Surrogate-model predictions

crystal	method	remark	work of separation [J/m²]
P-3m1 Ta2C(0001) on I-42d CuBSe2(101)	estimated r2SCAN+rVV10	this method failed a lab check: work of separation	2.76
Ba₂ZrO₄ (001)/Cu₂CdSiTe₄ (001)	estimated r2SCAN+rVV10	-	0.76
V₃B₂ (201)/LiZnP (110)	estimated r2SCAN+rVV10	this method failed a lab check: work of separation	2.6
TmIn₃ (110)/Nb₃Pt (110)	estimated r2SCAN+rVV10	-	3.21
Fm-3m ErSb(100) on Fd-3m LaRh2(100)	estimated r2SCAN+rVV10	-	2.11
ScNi₂ (110)/Ca₃SnO (110)	estimated r2SCAN+rVV10	this method failed a lab check: work of separation	2.11
Ag (110)/Ta (100)	estimated r2SCAN+rVV10	-	3.24
B₆P (101̄1)/MnO₂ (110)	estimated r2SCAN+rVV10	-	2.59
Ti (0001) deposited on Si-ended W₅Si₃ (110)	estimated r2SCAN+rVV10	this method has passed no lab check, and failed one on pairs that react	4.67
CoSi₂ (110)/cubic La (110)	estimated r2SCAN+rVV10	-	3.66
P6/mmm TaB2(0001) on P63/mmc Dy(10-11)	estimated r2SCAN+rVV10	-	4.35
YOF (0001)/LuTaO₄ (010)	estimated r2SCAN+rVV10	-	1.15
YPt₃ (110)/Sc₅Si₃ (101̄0)	estimated r2SCAN+rVV10	-	5
Tl(0001) on TiO2-ended SrTiO3(001) (cubic perovskite structure)	estimated r2SCAN+rVV10	this method failed a lab check: a work of adhesion's change between two substrates	0.65
Fm-3m CoSi2(111) on Fm-3m Ag(100)	estimated r2SCAN+rVV10	-	2.22
Li(110) on Si2N2O(110) (sinoite structure)	estimated r2SCAN+rVV10	this method failed its lab check	2.36
HgCdTe₂ (001) [zincblende (100)]/AuBr (001)	estimated r2SCAN+rVV10	-	0.19
MoP (101̄1)/LaAsTe (101)	estimated r2SCAN+rVV10	this method failed a lab check: work of separation	1.39
Mo₅Ge₃ (110)/Ag (110)	estimated r2SCAN+rVV10	-	2.38
Mo (100)/Bi (0001)	estimated r2SCAN+rVV10	-	2.57
MgTe (101̄0)/SnNb₂O₆ (100)	estimated r2SCAN+rVV10	-	0.25
Pm-3m Pd3Sn(100) on I-4 Zr3Te(100)	estimated r2SCAN+rVV10	-	3.63
ZrSi₂ (001)/Rb₂ZnCl₄ (001)	estimated r2SCAN+rVV10	this method failed a lab check: work of separation	0.48
Ta(110) on MgWO4(−111) (wolframite structure)	estimated r2SCAN+rVV10	this method failed a lab check: a work of adhesion's change between two substrates	2.22